At the ML-r2SCAN level, a film of largely disordered W3Ta on amorphous Al2O3, interfacial oxygen 2 nm⁻² (remark: a learned potential made the glass; this method failed a lab check) shows an effective work function of the metal on the dielectric of 4.2 eV.